Estimated by a model fitted to DFT

ML-estimated HSE06 gives Sn substituting for Ge next to Sr at a Ge site in rutile GeO2 a neutral binding energy of 0.12 eV. estimated HSE06 gives Y on the W site beside Ta substituting for W in bulk 2H-WS2 a pair binding energy for a Fermi level at the conduction band's bottom of -1.01 eV. ML-estimated HSE06 predicts that niobium at a zirconium site next to substitutional phosphorus on the zirconium sublattice in zircon-type ZrSiO4 (remark: shallow levels aren't counted) has a -3/-4 ionization level above the VBM of 6.35 eV. ML-estimated HSE06 gives interstitial Be next to interstitial Ni in cubic diamond (C) (remark: shallow levels aren't counted) a +2/+1 charge-state transition energy above the VBM of 0.85 eV. ML-HSE06 predicts that Y on Hf's site next to interstitial O in polar orthorhombic HfO2 (remark: shallow levels aren't counted) has a +1/-1 charge-state transition energy above the VBM of 1.15 eV. ML-predicted HSE06 predicts that the Ta_Al substitutional defect as a nearest neighbour of an interstitial Cu atom in rhombohedral LaAlO3 has a Fermi-level-dependent binding energy at the valence band's top of -0.85 eV. ML-r2SCAN gives the interstitial In atom in charge state +3 in ZrO2 (tetragonal) a migration enthalpy of 2.11 eV. ML-estimated HSE06 gives the nearest-neighbour configuration of the Be_i defect and the H_i defect in α-quartz SiO2 a binding energy (positive if they attract) (between neutral defects) of 1.63 eV. ML-estimated HSE06 gives the V_Cu defect in the first coordination shell of substitutional B on the Cu site in cuprite (Cu2O) (remark: shallow levels aren't counted) an energy of the 0/-1 transition above the valence band top of 1.97 eV. ML-estimated HSE06 gives Ge on Si's site next to P on Ge's site in SiGe, ordered as zinc blende (the real alloy is random) a binding energy at E_F = the conduction band's bottom of 0.34 eV. surrogate HSE06 gives the first-neighbour pair formed by a single Ta atom replacing Ga and a single Y atom replacing Ga in wurtzite GaN a charge-conserving binding energy for Ta_Ga(+2) + Y_Ga(0) → Ta_Ga–Y_Ga(+2) of 0.19 eV. ML-estimated HSE06 predicts that Cd at a Ga site next to F replacing an O atom in monoclinic Ga2O3 has a complex binding energy, Cd_Ga(0) + F_O(+1) → Cd_Ga–F_O(+1) of 0.42 eV. ML-estimated HSE06 predicts that P_i^+3 in Si2N2O (Cmc21) (orthorhombic) has a migration barrier of 1.42 eV. ML-estimated HSE06 gives N occupying one O site directly beside a vacant Zr site in HfZrO4 (Pc) (an ordered alloy) a binding energy with the Fermi level at the host's own trapped hole's level of 3.69 eV. ML-HSE06 predicts that the As_O-Li_i complex in theta-Al2O3 (remark: shallow levels aren't counted) has a +2/+1 level, VBM-referenced of 1.91 eV. surrogate HSE06 predicts that the C interstitial paired with one F atom in place of a host P atom at nearest-neighbour distance in zinc-blende InP (F-43m) (remark: shallow levels aren't counted) has a distance of the +1/0 level below the conduction band of 0.53 eV.